Estimates for ideal, clean interfaces

ML-predicted r2SCAN+rVV10 predicts that the orthorhombic antiperovskite Sr3SiO (010)/tetragonal RbAlF4 (111) interface has a separation work of 0.73 J/m^2. ML-predicted r2SCAN+rVV10 gives the hexagonal TiB2 (10-11)/cubic BaMoO3 (100) interface a separation work of 2.87 J/m^2. ML-predicted r2SCAN+rVV10 gives Ama2 Sr2GeSe4(010) on Cmcm CaPtO3(110) a separation work of 1.37 J/m^2. ML-predicted r2SCAN+rVV10 gives the cubic SrHg (110)/rhombohedral Ga2O3 (01-12) interface (remark: this method failed a lab check: work of separation) a separation work of 1.67 J/m^2. ML-predicted r2SCAN+rVV10 predicts that the bcc Nb (110)/orthorhombic Ta3N5 (110) interface (remark: this method failed a lab check: work of separation) has a separation work of 3.2 J/m^2. ML-predicted r2SCAN+rVV10 predicts that the tetragonal Mo2B (101)/cubic LuRh2 (111) interface has a separation work of 4.63 J/m^2. ML-predicted r2SCAN+rVV10 gives the orthorhombic CaAg (010)/cubic LaMg (100) interface a separation work of 1.09 J/m^2. ML-predicted r2SCAN+rVV10 gives the cubic VH2 (111)/rhombohedral Y2C (0001) interface a separation work of 2.41 J/m^2. ML-predicted r2SCAN+rVV10 predicts that Pm-3m PdCu3(100) on P63/mmc Ta2GaC(0001) has a separation work of 4.82 J/m^2. ML-predicted r2SCAN+rVV10 predicts that Fd-3m CoCr2O4(100) on Fm-3m AgBr(100) has a separation work of 0.84 J/m^2. ML-predicted r2SCAN+rVV10 gives the tetragonal Mo3B2 (100)/bcc Ta (100) interface a separation work of 5.12 J/m^2. ML-predicted r2SCAN+rVV10 gives the hexagonal LiPd (0001)/monoclinic HfSe3 (001) interface (remark: this method failed a lab check: work of separation) a separation work of 2.05 J/m^2. ML-predicted r2SCAN+rVV10 predicts that the rhombohedral Ni3S2 (10-11)/cubic RbF (100) interface (remark: this method failed a lab check: work of separation) has a separation work of 0.39 J/m^2. ML-predicted r2SCAN+rVV10 predicts that the bcc Nb (110)/pyrochlore Ca2Ta2O7 (100) interface (remark: this method failed a lab check: work of separation) has a separation work of 1.42 J/m^2. ML-predicted r2SCAN+rVV10 gives P6222 NbGe2(10-10) on C2/m Ni3Sn4(100) a separation work of 2.93 J/m^2. ML-predicted r2SCAN+rVV10 predicts that Pnma TiSi(001) on P63/mmc Sr(10-10) has a separation work of 1.5 J/m^2. ML-predicted r2SCAN+rVV10 predicts that the tetragonal Li2CN2 (101)/trigonal GeO2 (10-11) interface has a separation work of 1.47 J/m^2. ML-predicted r2SCAN+rVV10 gives CuPd(110) on W2B(101) (CuAl2 structure) (remark: this method has passed no lab check, and failed one on pairs that react) an ideal work of separation (W_sep) of 4.31 J/m^2. ML-predicted r2SCAN+rVV10 gives R-3m LiCoO2(10-14) on R-3m Sr3P2O8(01-12) a separation work of 1.13 J/m^2. ML-predicted r2SCAN+rVV10 predicts that the cubic TiN (100)/tetragonal SrMoO4 (001) interface (remark: this method failed a lab check: work of separation) has a separation work of 0.73 J/m^2. ML-predicted r2SCAN+rVV10 predicts that the hcp Lu (10-10)/cubic GaAs (100) interface (remark: this method failed a lab check: work of separation) has a separation work of 3.21 J/m^2. ML-predicted r2SCAN+rVV10 gives the D03 LaMg3 (100)/orthorhombic RuP2 (101) interface (remark: this method failed a lab check: work of separation) a separation work of 2.72 J/m^2. ML-predicted r2SCAN+rVV10 gives the hexagonal BaAg5 (0001)/hexagonal La (0001) interface a separation work of 1.97 J/m^2. ML-predicted r2SCAN+rVV10 predicts that the cubic TmMg (110)/monoclinic CuAl (10-1) interface has a separation work of 2.69 J/m^2.